Properties predicted by machine learning for known or invented materials (not simulated directly)

ML-r²SCAN run on Zr6NiSi2 (P-62m) finished: DOS at E_F with SOC = 0.98 per eV per atom